ordered GaAs₀.₂₅P₀.₇₅ (C2); ML-r2SCAN+rVV10; elastic constant (C12) 49 GPa
Cs2H3AsTeO8 (P-1); ML-r2SCAN meta-GGA; density 4.09 g/cm³